Estimates for ideal, clean interfaces

Within estimated r2SCAN+rVV10, face-centered cubic Ag(110) with an anti-ThCr2Si2-type Gd₂BiO₂(101) overlayer is found to have an ideal work of separation of 1.16 J/m^2.